ML estimates for materials that may not exist (not simulated directly):

Calculations on Rh2Au2Al (I4/mmm) with ML-r2SCAN yield a shear modulus G of 53 GPa.
With ML-r2SCAN+rVV10, we obtain for S₃₈Ge₂₉Te₂₅P₈ glass (remark: a learned potential made the glass) a Young's modulus of elasticity of 20.7 GPa.
With ML-r2SCAN, we obtain for amorphous Sb20Si9Te71 (remark: a learned potential made the glass) a low-frequency dielectric constant of 31.3.
Calculations on Ge₆₆As₃₄ glass with ML-HSE06 (remark: a learned potential made the glass) yield a predicted E_gap (excl. tail states) of 1.55 eV.
Calculations on CTc₂W (P-3m1, No. 164) with ML-revTPSS yield a predicted band-gap energy of 0.00 eV.
With ML-r2SCAN with HSE06 band edges, we obtain for Cu at an interstitial site in NdO₃₆Pb₁₂Rh₃Ti₈ (P-1, No. 2) (under the most favorable growth conditions for the defect) (remark: further charges may be stable) a formation energy (E_F = E_g/2) of 2.04 eV.
Calculations on a crystalline TaTiN₂/amorphous SiO₂ gate stack with ML-r2SCAN (remark: a learned potential made the glass; this method failed a lab check) yield an effective workfunction Φ_eff of 4.79 eV.
Calculations on bilayer TaSe2I2 with ML-r2SCAN+rVV10 (remark: this method failed a lab check) yield a separation energy per unit area of 0.233 J m⁻².
With an ML model of the study of a defect (r2SCAN, against HSE06's band edges), we obtain for Mg on Cu's site in Rb2CuAlAs2 (Ibam) (remark: further charges may be stable) a formation energy of the defect with the Fermi level at mid-gap, under growth conditions that favour it of 0.63 eV.
Calculations on CsDyF4 (Pnma) with ML-r2SCAN yield a shear modulus G of 24.8 GPa.
With ML-r2SCAN, we obtain for Rb2TlRhF6 (Fm-3m) a hole effective mass m_p* of 12.0 mₑ.
With ML-HSE06 + spin-orbit coupling, we obtain for the In₀.₁₂₅Ga₀.₈₇₅As₀.₁₂₅Sb₀.₈₇₅–Mg₀.₈₇₅Cd₀.₁₂₅Se heterointerface (substrate: GaAs(110)) (remark: this method failed a lab check) a conduction band lineup (Cd₀.₁₂₅Mg₀.₈₇₅Se measured from In₀.₁₂₅Ga₀.₈₇₅As₀.₁₂₅Sb₀.₈₇₅) of 0.28 eV.